Properties predicted by machine learning for known or invented materials (not calculations)

[ML-r2SCAN+rVV10 with HSE06 band edges] Pnma IrGe(001) on Pmn21 Cu2CdSiSe4(010) (remark: this method failed a lab check): φBn = 0.56 eV
[ML-r2SCAN+rVV10 with HSE06 band edges] orthorhombic Ta3S2(010) contact to tetragonal AlGaAs2(001) [zincblende (100)] (remark: this method failed a lab check): φBn = 1.58 eV
[ML-r2SCAN+rVV10 with HSE06 band edges] α-Al(111) contact to cubic CsBr(110) (remark: this method failed a lab check): φBn = 2.57 eV
[ML-r2SCAN+rVV10 with HSE06 band edges] bcc Cr(110) contact to orthorhombic PdP2O6(210) (remark: this method failed a lab check): φBn = 2.44 eV
[ML-r2SCAN+rVV10 with HSE06 band edges] cubic TiN(100) contact to GaSe(0001) [P63/mmc] (remark: this method failed a lab check): φBn = 0.00 eV
[ML-r2SCAN+rVV10 with HSE06 band edges] Fm-3m ZrN(100) on P42/m PdS(100) (remark: this method failed a lab check): φBn = 0.01 eV
[ML-r2SCAN+rVV10 with HSE06 band edges] α-Ta(110) contact to α-Mg3Sb2(0001) (remark: this method failed a lab check): φBn = -0.24 eV
[ML-r2SCAN+rVV10 with HSE06 band edges] Fm-3m Pt(100) on P2/c ScTaO4(010) (remark: this method failed a lab check): φBn = 2.35 eV
[ML-r2SCAN+rVV10 with HSE06 band edges] cubic Sc3InN(100) contact to cubic Rb2S(111), coincidence cell 2 (remark: this method failed a lab check): φBn = 0.12 eV
[ML-r2SCAN+rVV10 with HSE06 band edges] Fm-3m Pt(110) on I-42d SiO2(101) (remark: this method failed a lab check): φBn = 4.15 eV
[ML-r2SCAN+rVV10 with HSE06 band edges] perovskite Ti3AlN(110) contact to tetragonal ZrO2(101) (remark: this method failed a lab check): φBn = 1.09 eV
[ML-r2SCAN+rVV10 with HSE06 band edges] hexagonal CuS(0001) contact to cubic SiGe(110) (remark: this method failed a lab check): φBn = 0.83 eV
[ML-r2SCAN+rVV10 with HSE06 band edges] cubic TiC(100) contact to hexagonal ZnO(11-20) (remark: this method failed a lab check): φBn = 0.23 eV
[ML-r2SCAN+rVV10 with HSE06 band edges] orthorhombic W2C(010) contact to hexagonal AlN(10-10) (remark: this method failed a lab check): φBn = 2.55 eV
[ML-r2SCAN+rVV10 with HSE06 band edges] Pbam Y4C5(100) on P6/mmm Li3N(10-10), fit 2 (remark: this method failed a lab check): φBn = 0.34 eV
[ML-r2SCAN+rVV10 with HSE06 band edges] D03 LaMg3(100) contact to tetragonal ThOTe(001) (remark: this method failed a lab check): φBn = -0.34 eV